Machine-learning estimates, not calculations

| Formula | Theory | Remark | Work of separation W<sub>sep</sub> [J/m^2] |
|---|---|---|---|
| CuMnAs(001) on a Ho(10-10) substrate | surrogate r2SCAN+rVV10 | - | 3.13 |
| Hf(10-11) on a RhSi(111) substrate | surrogate r2SCAN+rVV10 | - | 4.9 |
| ZnSe(111)A on a GaSe(0001) (P6<sub>3</sub>/mmc) substrate | surrogate r2SCAN+rVV10 | - | 0.23 |
| P-3m1 MgBr2(0001) on F-43m GaN(111)A | surrogate r2SCAN+rVV10 | - | 0.27 |
| TiAl<sub>3</sub>(001) on an AgScO<sub>2</sub>(0001) substrate | surrogate r2SCAN+rVV10 | this method failed a lab check: work of separation | 2.41 |
| MoP(10-10) on a hexagonal La(0001) substrate | surrogate r2SCAN+rVV10 | - | 3.48 |
| Fm-3m Co(111) on Fm-3m Xe(111) | surrogate r2SCAN+rVV10 | this method failed a lab check: work of separation | 0.33 |
| RbLuO<sub>2</sub>(0001) on an Ag<sub>2</sub>SO<sub>4</sub>(001) substrate | surrogate r2SCAN+rVV10 | - | 0.49 |
| Tm(10-10) on a Ni<sub>2</sub>Ge(100) substrate | surrogate r2SCAN+rVV10 | - | 3.58 |
| cubic La(110) on a ZrCoBi(110) substrate | surrogate r2SCAN+rVV10 | this method failed a lab check: work of separation | 2.26 |
| PdHg(111) on an AlSb(110) substrate | surrogate r2SCAN+rVV10 | this method failed a lab check: work of separation | 1.66 |
| TaNi<sub>2</sub>(110) on an AlP(111)A substrate | surrogate r2SCAN+rVV10 | this method failed a lab check: work of separation | 3.09 |
| P6/mmm YGa2(0001) on Pbcn W2C(101) | surrogate r2SCAN+rVV10 | - | 3.53 |
| Cmcm BaCu4S3(010) on P42/mnm ZnF2(101) | surrogate r2SCAN+rVV10 | - | 0.61 |
| P63/mmc Ru(10-11) on R-3c Ni3C(11-23) | surrogate r2SCAN+rVV10 | - | 5.47 |
| Ni<sub>3</sub>C(10-14) on a TiGa<sub>3</sub>(001) substrate | surrogate r2SCAN+rVV10 | - | 3.85 |
| Sr<sub>4</sub>P<sub>2</sub>O(001) on a ZnWO<sub>4</sub>(111) substrate | surrogate r2SCAN+rVV10 | - | 0.77 |
| SnTe(100) on an YF<sub>3</sub>(010) substrate | surrogate r2SCAN+rVV10 | - | 0.24 |
| YGe(010) on a Bi<sub>2</sub>O<sub>2</sub>Se(103) substrate | surrogate r2SCAN+rVV10 | this method failed a lab check: work of separation | 1.84 |
| Hf<sub>2</sub>S(10-12) on a ScGe(111) substrate | surrogate r2SCAN+rVV10 | - | 2.62 |
| HfGe<sub>2</sub>(010) on a ScAuSn(110) substrate | surrogate r2SCAN+rVV10 | this method failed a lab check: work of separation | 2.26 |
| Mo<sub>5</sub>Si<sub>3</sub>(110) on a Hf<sub>5</sub>Al<sub>3</sub>N(10-10) substrate | surrogate r2SCAN+rVV10 | - | 3.74 |
| cubic BP(100) deposited on cubic Cs2PtCl6(100) | surrogate r2SCAN+rVV10 | - | 0.19 |
| Cu<sub>3</sub>Ge(001) on a NiS(11-20) substrate | surrogate r2SCAN+rVV10 | - | 1.61 |